Neural-network predictions for materials that may not exist:

We ran ML-DFT-r2SCAN on Mo$_{15}$Nb$_{21}$Ta$_{3}$Sc (P$\bar{4}$2m, no. 111) and found that its vibrational Helmholtz energy A$_{vib}$ at 1000 K is -378 meV atom⁻¹.
When ordered BaSn$_{0.5}$Ge$_{1.5}$Se$_{3}$ (Pmn2$_{1}$, no. 31) is calculated with ML-r2SCAN+rVV10, the vibrational Helmholtz energy A$_{vib}$ at 1000 K is -498 meV atom⁻¹.
We ran ML-DFT-r2SCAN on SrNiSe$_{2}$O$_{6}$ (C2/c, no. 15) and found that its vibrational Helmholtz energy A$_{vib}$ at 1000 K is -256 meV atom⁻¹.
We ran ML-r2SCAN+rVV10 on SnMgSe$_{3}$ (Pnma, no. 62) and found that its vibrational Helmholtz energy A$_{vib}$ at 1000 K is -429 meV atom⁻¹.